Surrogate-model predictions

Within ML-HSE06, interstitial Li next to interstitial Li in monoclinic HfO2 [P21/c] (remark: shallow levels aren't counted) is found to have a +2/0 level relative to the VBM of 4.99 eV.

Within ML-HSE06, the 1NN complex of Sn occupying one Si site with interstitial H in orthorhombic Si2N2O (remark: shallow levels aren't counted) is found to have a transition level above valence band (-1/-3) of 6.07 eV.

Within ML-predicted HSE06, Mg at a site normally held by In next to Ag on the In sublattice in c-In2O3 (remark: shallow levels aren't counted) is found to have a location of ε(+1/0) above the valence band edge of 0.52 eV.

The Sc_Al-Sr_Al complex in rhombohedral LaAlO3 was studied in surrogate HSE06 (remark: shallow levels aren't counted), where its 0/-1 level, VBM-referenced equals 0.72 eV.

A complex of antimony in place of one gallium atom and a Cl_i interstitial in beta-Ga2O3 [C2/m] was studied in surrogate HSE06 (remark: shallow levels aren't counted), where its ε(0/-1) − E_V equals 3.64 eV.

Within surrogate HSE06, the first-neighbour pair formed by an extra N atom between lattice sites and an extra Cl atom between lattice sites in HfSiO4 [I41/amd] (remark: shallow levels aren't counted) is found to have a position of the 0/-1 level above the VBM of 4.23 eV.

The P_N substitutional defect adjacent to the Zn_B substitutional defect in bulk hexagonal BN was studied in ML-predicted HSE06 (remark: shallow levels aren't counted), where its ε(+2/+1) above the valence band maximum equals 0.97 eV.

Within ML-predicted HSE06, the B_Al-C_O pair in α-Al2O3 (remark: shallow levels aren't counted) is found to have a ε(+6/+4) above the valence band maximum of 0.86 eV.

The Br_C-Sc_Si pair in 4H-SiC was studied in surrogate HSE06 (remark: shallow levels aren't counted), where its ε(+2/+1) referenced to the valence band edge equals 2.25 eV.

Within estimated HSE06, a Ga_Al substitution paired with Sb substituting for Al in wurtzite AlN [P63mc] (remark: shallow levels aren't counted) is found to have a position of the +2/0 level above the VBM of 3.6 eV.

Within surrogate HSE06, Na on Ca's site next to P on F's site in CaF2 [Fm-3m] (remark: shallow levels aren't counted) is found to have a transition level above valence band (+3/+1) of 3.52 eV.

Within estimated HSE06, the Al_Ga-Cl_As complex in In0.5Ga0.5As, with In and Ga in alternate (001) planes (the real alloy is mostly random) (remark: shallow levels aren't counted) is found to have a +2/0 level, VBM-referenced of 0.5 eV.

Within estimated HSE06, the Re_Zn-Sc_In pair in InGaZnO4 [P2/m] (an ordered alloy) (remark: shallow levels aren't counted) is found to have a ε(+3/+2) above the valence band maximum of 1.69 eV.

Within ML-estimated HSE06, the B_Ga-Mo_Ga pair in zinc-blende GaAs (remark: shallow levels aren't counted) is found to have a transition level above valence band (+1/0) of 0.74 eV.

Y on the Ga sublattice and substitutional As on the N site on neighbouring sites in wurtzite GaN was studied in surrogate HSE06 (remark: shallow levels aren't counted), where its E(+2/+1) − E_VBM equals 0.12 eV.

Br substituting for O next to a Na interstitial in anatase TiO2 was studied in ML-predicted HSE06 (remark: shallow levels aren't counted), where its +4/+2 charge-state transition energy above the VBM equals 0.95 eV.